Surrogate-model predictions for materials that may not exist (not calculations)

Task: estimate the ML-r2SCAN meta-GGA result for the Rh2P/3C-SiC(110) interface.
Answer: specific interface energy γi 1.9 J/m²